Estimates, from a fitted model

ML-estimated modulus of compression [GPa]:
GdPd5 150
MnP2Rh2 [I4/mmm, no. 139] 180
Ce2Pd1.49Mg1.51 53
Ca0.89Sr0.11Co1.86As2 64
O25Rb3Ta6 47
SrAl2IrRu3O12 190
LaLi3Br6 25
RbPd2 [Fd-3m, no. 227] 74
La2Si9Ir3 [Cmcm, no. 63] 150
Ba2TiNi2O6 120
Gd2O 80
InHS2 29
N2SnC 45
K3EuH5 17
Nb0.65Ti0.35S2 54
Ba2SbINF5 30
P2BeGe 90
Ba2InReO6 150
La2Ir2O7 180
KSb2O6 90
Sr3Tm2Fe2As2O5 90
Cs3Y2Sb3 19
Te3.68CuSb2Se0.32 35
ordered Ta0.5Nb0.5CoO4 190
BHS2 16
RhI2.91Cl0.09 [R-3, no. 148] 21
KFeBr4 12
NaYb2 15
Ho2ZrNbIn2Co4 110
In0.5174Ga0.0216Nb3Te4 [P6_3/m, no. 176] 73
NaTbO2 90
Lu2Ti2CuS2O14 [P-1] 80